Machine-learning estimates, not calculations

ML-predicted HSE06 predicts that Se on O's site next to interstitial Co in monoclinic HfO2 (remark: shallow levels aren't counted) has a transition level for +3/+2 relative to the VBM of 1.54 eV.
ML-r2SCAN predicts that diffusing P interstitials in charge state +1 in SiC (4H) has a hopping barrier for long-range diffusion of 1.73 eV.